Estimates, from a fitted model

# ML-estimated elastic constant C44 [GPa]; ML-estimated Vickers hardness [GPa]; ML-estimated coefficient of linear thermal expansion [10⁻⁶/K]
K₁₆TaAs₄P₃, 6.5 1.00 34
Si2Ni4Ge2Pb3O15, 48 5.9 10
Tb₂Zr₂O₇, 90 12.7 9
NaHo2CoC2O9, 38 6.1 12
Si₃Sb₇, 28 2.98 13
Er0.5Sm0.5AgGe, 62 3.65 13
Rb₀.₂K₁.₈PtCl₆, 9 0.98 41
Ca2PrAs5O16, 43 5.8 8
SbTe, 28 0.75 17
Mo5SiGe2, 110 9.9 8
Ti₀.₇V₀.₃, 40 2.89 9
Ni₀.₉Au₀.₁, 110 2.29 13
MgCd₂Se₄ [Fd3̄m], 20 1.67 9
F₂, 1.7 0.52 44
Te₄.₁Sb₂.₉Mo₃, 50 3.80 10
Li0.4W0.95S0.05O3, 43 5.4 12
SrTeF8, 17 1.55 21
Si₀.₂₆Sn₀.₇₄, 36 3.38 6.3
Y₂CoGa [F4̄3m], 35 3.89 12
Mg₃Ga₂Ge₃O₁₂ [Ia3̄d], 77 12.8 7.1
CeRhAl, 35 6.0 12
Mg₀.₉₉Mn₀.₀₁O₂H₂, 22 3.78 14
LiCl₀.₇Br₀.₃, 23 0.323 45
In0.85Ge0.15, 7.1 0.488 27
Sr0.41Sm1.59CoO4, 75 8.6 11
Fe₀.₄₉Mn₀.₅₁, 140 4.44 13
Sm₂Te₂O₇, 38 4.53 12
Mn3Sn0.85Ge0.15, 50 4.28 18
Fe₀.₉Co₃.₁, 120 1.95 9
GaVO₄ [P3₁21], 30 6.2 9
Fe₀.₇₆Ni₃.₂₄, 130 1.30 12
Dy4Zn5, 41 2.19 14